LaHO (space group Pnma); ML-r2SCAN; volumetric mass density 5.8 g cm⁻³
Sn2BiAuCl2S3 (space group P2/m); ML-r2SCAN+rVV10; v<sub>m</sub> 1.6 km s⁻¹
LaZr<sub>2</sub>Zn<sub>9</sub> (space group R-3m); ML-r2SCAN; interconnect figure of merit ρλ 18 ×10⁻¹⁶ Ω m²
Zr<sub>4</sub>Sn<sub>2</sub>Sb<sub>2</sub>CN (space group Fmmm); ML-r2SCAN+rVV10; longitudinal elastic wave velocity (v<sub>l</sub>) 4.8 km s⁻¹
Zr-Fe-B-Nb metallic glass (18 at.% Fe, 18 at.% B and 17 at.% Nb, balance Zr); ML-r2SCAN (remark: a learned potential made the glass); average coordination number Z 12
HgPSe<sub>2</sub>S (space group C2/m); ML-r2SCAN+rVV10; zero-point vibrational energy 35 meV/atom
Ca<sub>4</sub>PdO<sub>6</sub> (space group R-3c); ML-r2SCAN shifted to the HSE06 gap; n<sub>o</sub>(589 nm) 2.2
Sc<sub>2</sub>Pd<sub>2</sub>Zn<sub>3</sub> (space group C2/m); ML-r2SCAN; interconnect figure of merit ρλ 14 ×10⁻¹⁶ Ω m²
CoGaCuO<sub>4</sub> (space group P4<sub>1</sub>); ML-r2SCAN+U; CB1–CB2 separation within the CBM spin channel 0.0 eV
MgBeNb<sub>2</sub>SiO<sub>9</sub> (space group Pc); ML-r2SCAN; ΣI_IR 18085 km/mol
HfPdBAl (space group F-43m); ML-r2SCAN; density of states at the Fermi level with spin-orbit coupling 0.26 per eV per atom
Cs<sub>5</sub>K<sub>2</sub>Li<sub>9</sub>Y<sub>6</sub>Te<sub>17</sub> (space group Cmcm), calculated at 300 K; ML-r2SCAN+rVV10; C<sub>V</sub> per unit volume 1.2 MJ/(m³ K)
Ba<sub>6</sub>La<sub>2</sub>In<sub>3</sub>Ge<sub>3</sub>Au<sub>18</sub> (space group P-62m); ML-r2SCAN; C<sub>abs</sub>/V of a small sphere in water (400–700 nm) 23 μm²/μm³
IrTi<sub>3</sub>Nb (space group C2/m); ML-r2SCAN; C<sub>abs</sub>/V of a small sphere in water (700–1350 nm) 4.0 μm²/μm³
Nb<sub>7</sub>As<sub>2</sub>P<sub>2</sub> (space group Imm2); ML-r2SCAN; Im ε<sub>inter</sub> at ħω = 0.5 eV 74
ordered CdIn<sub>0.5</sub>Al<sub>0.5</sub>Te<sub>2</sub> (space group I-4), substitutional Pd on the Cd site (Pd<sub>Cd</sub>); ML-r2SCAN+rVV10, against HSE06's band edges; deepest defect energy level (above the VBM or below the CBM, whichever is closer) 0.5 eV
junction between Si<sub>0.15625</sub>Ge<sub>0.84375</sub> and Si<sub>0.46875</sub>Ge<sub>0.53125</sub>, pseudomorphic on Ge(110); ML-HSE06 + SOC; estimated bandgap of Si<sub>0.15625</sub>Ge<sub>0.84375</sub> 0.8 eV
La<sub>3</sub>AsO<sub>3</sub> (space group C2/m); ML-r2SCAN; m*<sub>DOS</sub> (electrons) 2.3 mₑ
YbMoRu<sub>2</sub> (space group C2/m); ML-r2SCAN; ω<sub>p</sub>,min 2.6 eV
Sr<sub>3</sub>LaCo<sub>2</sub>Ta<sub>2</sub>O<sub>12</sub> (space group P1); ML-r2SCAN+U shifted to the HSE06 gap; optical constant n at 589 nm 2.2
Sr<sub>2</sub>MgTiCoSn<sub>7</sub>O<sub>2</sub> (space group P-1); ML-r2SCAN+U; interconnect figure of merit ρλ 37 ×10⁻¹⁶ Ω m²
CsSi<sub>3</sub>O(PO<sub>4</sub>)(P<sub>2</sub>O<sub>7</sub>)<sub>2</sub> (space group Cm); ML-r2SCAN; ΣI_IR 24342 km/mol
Ag<sub>4</sub>SiO<sub>4</sub>(111) deposited on SrNbO<sub>3</sub>(010); ML-r2SCAN+rVV10; minimum atom–atom distance between film and substrate 2.1 Å
Fm-3m LaN(100) on P63/mmc MoTe2(0001); ML-r2SCAN+rVV10 with HSE06 band edges; conduction-band offset (LaN minus MoTe<sub>2</sub>) 0.0 eV
TlV<sub>3</sub>F<sub>18</sub> (space group P-3); ML-r2SCAN+rVV10; highest long-wavelength LO phonon frequency ω<sub>LO</sub> 843 cm-1
ordered La<sub>2</sub>AsSe<sub>0.75</sub>S<sub>0.25</sub> (space group R-3m); ML-r2SCAN+rVV10; Im ε<sub>inter</sub> at ħω = 0.5 eV 6
Hf<sub>10</sub>Sc<sub>5</sub>Co<sub>3</sub>Rh<sub>12</sub> (space group I4/mmm); ML-r2SCAN; isochoric specific heat capacity (298 K) 0.21 J g⁻¹ K⁻¹
YFeP<sub>2</sub>O<sub>8</sub> (space group I-4m2); ML-r2SCAN; E<sub>b</sub> (electron polaron) 329 meV
LaNdW3O12 (space group C2/c); ML-r2SCAN (remark: 4f levels left out); estimated volume deformation potential of the minimum direct band gap -0.9 eV
Mg5Ni (space group Cm); ML-r2SCAN; Debye characteristic temperature 403 K
Y<sub>6</sub>SiS<sub>3</sub>Se<sub>2</sub> (space group C2/m); ML-r2SCAN+rVV10; elastic modulus c<sub>13</sub> 57 GPa
Pd<sub>3</sub>In<sub>2</sub>Cd<sub>2</sub> (space group C2/m); ML-r2SCAN; density of states at the Fermi level with spin-orbit coupling 0.32 per eV per atom